Machine-learning estimates, not calculations

crystal; symmetry; case; functional; remark; result
zircon, ZrSiO4; -; complex of S substituting for O and the Sn_Zr substitutional defect at nearest-neighbour separation; ML-estimated HSE06; -; complex binding energy with E_F at mid-gap 0.47 eV
HfO2; Pca21; Be on Hf's site next to Be on Hf's site; ML-HSE06; shallow levels aren't counted; ε(0/-2) referenced to the valence band edge 1.79 eV
ZnSe; -; substitutional As on the Se sublattice diffusing with a Se vacancy carrying total charge +1, zinc-blende; ML-estimated HSE06; -; energy barrier for diffusion (excluding formation) 1.72 eV
zinc-blende GaAs; -; lutetium substituting for gallium next to substitutional zinc on the gallium sublattice; ML-predicted HSE06; -; binding energy of the neutral pair 0.03 eV